Machine-learning estimates for possibly hypothetical materials (not calculations)

Q: What does ML-r²SCAN+rVV10 give for ScH2Br3 [P63/mmc]?
A: The hole eff. mass is 1.52 mₑ.

Task: estimate the ML-DFT (r2SCAN) result for Sr₂NiCl₆ [I4/mmm].
Answer: shear modulus 17.8 GPa